At the ML-r2SCAN+rVV10 with HSE06 band edges level, a HfB12(110) (Fm-3m) contact to P(010) (Cmce) (remark: this method failed a lab check) shows an n-SBH of 0.32 eV.
According to ML-HSE06 hybrid DFT, Cl on O's site in Tl2OsO5 (P63/m) (remark: further charges may be stable) has a (+1/0) CTL above the VBM of 1.24 eV.
At the ML-r2SCAN with HSE06 band edges level, a calcium-on-silicon substitution in monoclinic BeSiAsP (#9) (remark: further charges may be stable) shows a (0/-1) CTL above the VBM of 0.32 eV.
At the ML-r2SCAN meta-GGA level, the (110) surface of V2Pd3S8 (Pbam) shows a surface energy of 0.22 J/m^2.